Machine-learning estimates, not calculations

Q: What does ML-predicted r2SCAN+rVV10 give for SrPd₅(101̄0) (P6/mmm) grown on KCl(100) (Fm3̄m) (remark: this method failed a lab check: work of separation)?
A: The separation work is 0.5 J m⁻².

Task: estimate the ML-predicted r2SCAN+rVV10 result for CuSe₂(001) (Pnnm) grown on MnTe(101̄2) (P6₃/mmc) (remark: this method failed a lab check: work of separation).
Answer: separation work 0.6 J m⁻²

Q: What does ML-predicted r2SCAN+rVV10 give for Ag₃AsSe₃(112̄0) (R3c) grown on BaO₂(110) (I4/mmm)?
A: The separation work is 0.5 J m⁻².

Task: estimate the ML-predicted r2SCAN+rVV10 result for Pm-3n Cr3Si(110) on Fm-3m SnTe(110) (remark: this method failed a lab check: work of separation).
Answer: separation work 3.3 J m⁻²

Task: estimate the ML-predicted r2SCAN+rVV10 result for NiAl(110) on OsB2(210) (ruthenium diboride structure) (remark: this method has passed no lab check, and failed one on pairs that react).
Answer: ideal work of separation (W_sep) 3.2 J m⁻²

Task: estimate the ML-predicted r2SCAN+rVV10 result for I4/mmm In(101) on R-3m RbDyO2(10-14) (remark: this method failed a lab check: work of separation).
Answer: separation work 0.7 J m⁻²

Q: What does ML-predicted r2SCAN+rVV10 give for Fm-3m TiC(100) on Pm-3m HfRu(100)?
A: The separation work is 3.5 J m⁻².

Q: What does ML-predicted r2SCAN+rVV10 give for Au(111) in contact with TiB(210) (remark: this method has passed no lab check, and failed one on pairs that react)?
A: The ideal work of separation (W_sep) is 2.9 J m⁻².

Task: estimate the ML-predicted r2SCAN+rVV10 result for YGe(001) (Cmcm) grown on Bi₂O₂Se(112) (I4/mmm) (remark: this method failed a lab check: work of separation).
Answer: separation work 1.9 J m⁻²

Task: estimate the ML-predicted r2SCAN+rVV10 result for Ca(111) on NbC(110) (rock salt structure) (remark: this method has passed no lab check, and failed one on pairs that react).
Answer: ideal work of separation (W_sep) 3.1 J m⁻²

Task: estimate the ML-predicted r2SCAN+rVV10 result for P42/mnm IrO2(110) on P63/mmc PtSn(10-10).
Answer: separation work 1.7 J m⁻²

Task: estimate the ML-predicted r2SCAN+rVV10 result for Na(110) (Im3̄m) grown on ZnSnP₂(101) (I4̄2d) (remark: this method failed a lab check: work of separation).
Answer: separation work 1.3 J m⁻²